Estimates, from a fitted model

# ML-estimated highest phonon frequency [cm⁻¹]; ML-estimated compression modulus [GPa]
Co0.9Cu0.1Te2, 240 78
Na6CdCl8, 230 22.9
Cmcm CePtIn3.7Zn0.3, 190 80
NaCaP (#189), 270 44.7
TlGeSBr3, 360 14.0
FeBrO (#59), 610 33.4
R-3c Ba3HoS6Rh, 350 60
Sr2Fe0.97Te0.712S0.178O6, 820 152
CdGa8Se9S4, 370 42.3
Mg(HCl2)2 (#70), 1700 16.8
CsIrC2 (#131), 1700 43.0
RbBa2Br5, 140 20.1
HoVTe2O8, 890 67
V2Ge2F, 390 103
Cs8HgIr3Cl22, 350 12.8
MnGaO, 440 101
Sr2Mn2BaAs2O2, 400 57
O0.02B0.98CMo2, 720 338
La0.95Nd0.05CoO2.982, 670 149
K6O23Si10, 1100 84
Ta2MnOsO6, 790 205
CrAs2F12, 790 15.5
CaNi2Sb2, 230 80
Mg6TiO8 (#225), 680 139
Li2YbCo2P7O23, 1300 59
CaVO2, 530 150
Cs2NaInBr6, 210 18.2
AgTl(AsTe3)2, 210 31.5
Ba6Fe8HfSe2S18, 410 43.7
TmSbO4, 780 166
RbYb(SO4)2, 1200 42.5
Ag2MnGeS4, 390 59